Rough figures, taken from calculations and perturbed at random.

For a film of monoclinic Al2O3(100) on rhombohedral Sr2NI(0001), the work of separation W_sep at the approximate r²SCAN+rVV10 level of theory is about 0.6 J/m2.
The approximate DFT-r2SCAN prediction for the max. ETS over solute jumps of V(O)-mediated N(O) diffusion in wurtzite beryllia (q = +1) is about 2.1 eV.
With the approximate DFT-r2SCAN functional, the relative energy of the most stable configuration found at 3.83 Å separation (q = +1, closest pair set to zero) for a defect pair of a substitutional Ga impurity at the In site and a substitutional F impurity at the O site in bixbyite indium(III) oxide (Ia-3, No. 206) works out to 0.30 eV.
With exchange and correlation described by approximate DFT-r2SCAN, the impurity-vacancy binding energy (positive for attraction) for Au migration by the vacancy mechanism in Ni (Fm-3m, fcc, on Ni's site, paired with a vacancy of Ni) is about 0.3 eV.
Modelling a cubic RbCaF3(110)/cubic SiGe(110) stack with approximate r²SCAN+rVV10 with HSE06 band edges, one finds that the conduction band offset ΔEc (positive if lower in SiGe) is 1.09 eV.
We report the approximate DFT-r2SCAN energy barrier for three-dimensional migration for V(O)-mediated Cl(O) diffusion in rutile germania (q = +3) (remark: The guest and the vacancy have formal charges of one sign, so they may repel, and be kept together only by the definition) as 1.8 eV.
The complex binding energy (EF at midgap, energy released on pairing) that approximate DFT-HSE06 assigns to a defect pair of a substitutional Hf impurity at the In site and a substitutional Ge impurity at the In site in c-indium(III) oxide is about 0.04 eV.
